Surrogate-model predictions

When Cu3Au-type HfIr3(111) on a hexagonal YGa2(0001) substrate is calculated with ML-estimated r2SCAN+rVV10, the work of separation is 3.7 J/m².

When P63/mmc Mg(0001) on R-3m Sr3P2O8(0001) is calculated with ML-estimated r2SCAN+rVV10 (remark: this method failed a lab check: work of separation), the work of separation is 0.38 J/m².

We ran ML-estimated r2SCAN+rVV10 on WC-type ZrTe(10-10) on a CuAu-type NbIr(110) substrate and found that its work of separation is 2.2 J/m².

We ran ML-estimated r2SCAN+rVV10 on face-centered cubic Ag(100) on a hexagonal MgB2(0001) substrate and found that its work of separation is 2.63 J/m².

We ran ML-estimated r2SCAN+rVV10 on cubic ZrRu(100) on a tetragonal Zr2Ni(211) substrate and found that its work of separation is 4.69 J/m².

When cubic SrHg(100) on a monoclinic Ni3Sn4(100) substrate is calculated with ML-estimated r2SCAN+rVV10, the work of separation is 2.05 J/m².

When orthorhombic Cu3Ge(001) on a tetragonal BaO2(001) substrate is calculated with ML-estimated r2SCAN+rVV10 (remark: this method failed a lab check: work of separation), the work of separation is 0.73 J/m².

We ran ML-estimated r2SCAN+rVV10 on tetragonal ZnSiAs2(110) on an orthorhombic MoO3(100) substrate and found that its work of separation is 0.69 J/m².